Compound & Symmetry & Method & Highest plasma frequency [eV] \\
\hline
Mg2Ni3Sn intermetallic & #166 & ML-r2SCAN & 5.0 \\